ZnPtMo14 (Cmmm) by ML-r²SCAN -> ħω_p 4.78 eV